Machine-learning estimates for real and hypothetical materials (not simulated directly):

Task: estimate the ML model of a dielectric-dependent hybrid + spin-orbit coupling result for the interface of PbTiO3 with YxBi1−xScO3 (x = 0.5), pseudomorphic on KTaO3(001) (remark: this method failed a lab check).
Answer: electron barrier from the first layer into the second 1.71 eV

Task: estimate the ML-r2SCAN+U result for Li6Co2O7 (P-1) (remark: without LO-TO splitting).
Answer: highest zone-center phonon 676 cm-1

Task: estimate the ML-r2SCAN+rVV10 result for amorphous Hf76Fe24 oxide (remark: a learned potential made the glass).
Answer: Young's modulus 137 GPa

Task: estimate the ML-r2SCAN result for Cd7ZnTe8 (F-43m) (evaluated at temperature T = 300 K).
Answer: isotopically pure lattice thermal conductivity 4.3 W/(m K)

Q: What does ML-r2SCAN give for a-HfO2 covered by Al3La, with 4.5 O/nm² at the interface (remark: a learned potential made the glass)?
A: The unrelaxed work of separation is 2.84 J/m².

Task: estimate the ML-r2SCAN result for SiMgYTiON glass (18.8 at.% Si, 9.8 at.% Mg, 7.8 at.% Y, 4.5 at.% Ti, 40.7 at.% O and 18.3 at.% N) (remark: a learned potential made the glass).
Answer: estimated gap with tail states 2.46 eV

Task: estimate the ML-r2SCAN+rVV10 with HSE06 band edges result for GeS monolayer on a Cr (100) electrode (remark: this method failed a lab check).
Answer: electron barrier 1.08 eV

Task: estimate the ML-HSE06 + spin-orbit coupling result for Al0.875Ga0.125As0.5625P0.4375/Al0.0625Ga0.9375As0.75Sb0.25 on GaAs0.6875P0.3125(001) (remark: this method failed a lab check).
Answer: hole barrier from the first layer into the second -1.15 eV

Q: What does ML-r2SCAN give for amorphous SiO2/HfO2 with an oxide layer of Rb, at 10.9×10¹⁴ cations/cm² (remark: a learned potential made the glass; this method failed a lab check; the HfO2 is largely crystalline)?
A: The threshold shift is -2.192 V.

Task: estimate the ML-r2SCAN+rVV10 result for the (01-15) surface of Ac2Bi2Se (R-3m).
Answer: work function 3.49 eV

Task: estimate the ML model of the study of adsorption in HSE06+D4 (starting from r2SCAN+rVV10's structures) result for the (201) surface of PdPt2Cu (P4/mmm).
Answer: adsorption energy of O by HSE06+D4 1.15 eV

Task: estimate the ML-r2SCAN with HSE06 band edges result for I on Se's site in Cu2In2Se3S (C2) (remark: further charges may be stable).
Answer: transition level above valence band (+1/0) 0.89 eV

Task: estimate the ML-r2SCAN result for the (101) surface of Y2RhGa (P21/m).
Answer: work function 3.17 eV

Q: What does ML-r2SCAN give for a neutral copper vacancy defect (Vac_Cu) in Nb2BeCu3 (P6_3/mmc) (at the Cu-rich extreme)?
A: The formation energy is 1.92 eV.

Task: estimate the ML-r2SCAN result for the (001) surface of Nd3Th2NbCr2Fe2B12 (P1).
Answer: surface energy 1.61 J/m2

Task: estimate the ML-PBEsol result for the (001) surface of Sc2NiCoN2 (P4_2/mnm).
Answer: surface energy 1.80 J/m2

Q: What does ML-r2SCAN give for the (111) surface of MgNiP2O7 (Cc)?
A: The surface energy is 0.92 J/m2.

Task: estimate the ML-DD-RSH-CAM result for Cl on O's site in Lu2SiO5 (C2/c) (remark: further charges may be stable).
Answer: transition level above valence band (+1/0) 7.03 eV

Q: What does ML-HSE06 give for tungsten-site nickel (Ni_W) in ThW6Se6S2 (R-3) (remark: further charges may be stable)?
A: The transition level above valence band (+1/0) is 0.09 eV.

Task: estimate the ML-r2SCAN result for Rb3K2TlBr6 (C2/m).
Answer: electronic permittivity by r2SCAN 2.71

Task: estimate the ML-r2SCAN+U result for SrNi2Al(PO4)3 (Imma).
Answer: hole mass 5.5 m_e

Q: What does ML-r2SCAN+U and HSE06 give for CrCo3B2O8 (P3121)?
A: The static dielectric constant is 8.6.

Q: What does ML-RPBE give for the (110) surface of VMn2Be (Fm-3m)?
A: The adsorption energy of OH by RPBE is -1.27 eV.

Task: estimate the ML-r2SCAN result for the (001) surface of Ta5Cr2 (I4/mmm).
Answer: work function 3.91 eV

Task: estimate the ML-r2SCAN result for Ba2TlInRe2O12 (P31m).
Answer: bulk modulus 61 GPa

Q: What does ML-r2SCAN give for CuZr2O5 (Cmcm)?
A: The electron effective mass is 7.4 m_e.

Q: What does ML-HSE06 + spin-orbit coupling give for the interface of In0.1875Ga0.8125As0.5625Sb0.4375 with GaAs, pseudomorphic on GaAs0.6875Sb0.3125(001) (remark: this method failed a lab check)?
A: The electron barrier from the first layer into the second is -0.08 eV.

Q: What does ML-HSE06 on a learned potential's paths give for migration of the vanadium vacancy in K9TiV4NO19 (Pmmn) (ion charge: 2, path: the easiest)?
A: The migration barrier is 1.75 eV.

Q: What does ML-r2SCAN give for Y12Mn2Ga2Cu11Ru6 (C2/m)?
A: The plasma frequency is 2.00 eV.

Q: What does ML-r2SCAN+U+rVV10 and HSE06 give for Co(YF4)2 (C2/c)?
A: The static dielectric constant is 8.5.

Q: What does an ML model of the study of a defect (r2SCAN, against HSE06's band edges) give for selenium-site tellurium (Te_Se) in Bi4O4Se3 (Amm2) (remark: further charges may be stable)?
A: The defect's formation energy in mid-gap, under the growth that favours it is 0.35 eV.

Task: estimate the ML-r2SCAN result for Zr3SiB (I4/m).
Answer: mean linear thermal expansion at 300 K 6.8 ppm/K